Q: What does ML-r²SCAN+rVV10 give for Sc₂MnHg₄Te₈ (space group I4̄m2)?
A: The bulk modulus is 35.7 GPa.

Q: What does ML-DFT (r2SCAN) give for amorphous Si₇N₃ (2.467 g/cm3) (remark: a learned potential made the glass)?
A: The total dielectric constant (electronic + ionic) is 13.8.

Q: What does ML-DFT (r2SCAN) give for CuNiCoHf (space group Pmmm)?
A: The bulk modulus is 185 GPa.

Q: What does ML-hybrid DFT (HSE06) give for Ni₃Rb₂Te₄ (space group Fmmm)?
A: The high-frequency dielectric constant ε_∞ is 7.45.

Task: estimate the ML-hybrid DFT (HSE06) result for RhTaO4 (space group I41/amd).
Answer: predicted bandgap 2.55 eV

Q: What does an ML model of a dielectric-dependent hybrid+SOC give for the junction between PbTiSe₃ and PbZrO₃ on a (001) SrTiO₃ substrate (remark: this method failed a lab check)?
A: The conduction band step from PbTiSe₃ to PbZrO₃ is 0.82 eV.

Task: estimate the ML-r²SCAN+D3 result for amorphous Ge–Sb–Se (23 at.% Ge, 11 at.% Sb and 66 at.% Se) (remark: a learned potential made the glass).
Answer: energy of formation (E_form) -0.18 eV/atom

Q: What does ML-HSE06+SOC give for the junction between Al₀.₈₁₂₅In₀.₁₈₇₅N and ZnO on a (0001) Cd₀.₁₈₇₅Zn₀.₈₁₂₅O substrate (remark: this method failed a lab check)?
A: The valence band step from ZnO to In₀.₁₈₇₅Al₀.₈₁₂₅N is -0.29 eV.

Task: estimate the ML-GW (G₀W₀@r²SCAN) result for InTlCs₂S₄ (space group C2).
Answer: predicted bandgap 3.60 eV

Q: What does ML-DFT (r2SCAN) give for Pt₃PdCu₉Fe₃ (space group Pmn2₁)?
A: The bulk modulus is 184 GPa.

Q: What does ML-HSE06+SOC give for the junction between CdTe₀.₆₂₅S₀.₃₇₅ and Cd₀.₀₆₂₅Mg₀.₉₃₇₅Se₀.₃₇₅Te₀.₆₂₅ on a (001) CdSe₀.₆₂₅Te₀.₃₇₅ substrate (remark: this method failed a lab check)?
A: The valence band step from Cd₀.₀₆₂₅Mg₀.₉₃₇₅Se₀.₃₇₅Te₀.₆₂₅ to CdS₀.₃₇₅Te₀.₆₂₅ is 0.50 eV.

Q: What does ML-r²SCAN+rVV10 give for amorphous Al₀.₄₂La₀.₃Si₀.₂₈Ox (remark: a learned potential made the glass)?
A: The mass density (ρ) is 4.07 g cm⁻³.

Q: What does an ML model of a dielectric-dependent hybrid+SOC give for the junction between LaLuO₃ and SrHfO₃ on a (001) Ba₀.₅Ca₀.₅Hf₀.₇₅Ge₀.₂₅O₃ substrate (remark: this method failed a lab check)?
A: The conduction band step from LaLuO₃ to SrHfO₃ is -1.08 eV.

Q: What does ML-DFT (r2SCAN) give for a Nb₃SrBr₉(1̄12) slab (space group P1̄)?
A: The surface energy per unit area is 0.12 J m⁻².

Task: estimate the ML-r²SCAN with HSE06's shift result for amorphous Hf₀.₆₅Mg₀.₃La₀.₀₅Ox (remark: a learned potential made the glass; this method failed a lab check).
Answer: predicted optical gap E_opt from Tauc extrapolation 5.60 eV

Task: estimate the ML-r²SCAN+rVV10 result for the (100) surface of CdInAlS4 (space group I-4).
Answer: ionization potential 6.69 eV